Task: estimate the ML-r2SCAN+rVV10 result for Na6InSe4 (C2221).
Answer: predicted band gap 0.26 eV